Machine-learning estimates, not calculations

Within ML-r2SCAN+rVV10, tetragonal TlInTe2(110) with a hexagonal Ta2GaC(0001) overlayer (remark: this method failed a lab check: work of separation) is found to have an interfacial work of separation of 2.5 J m⁻².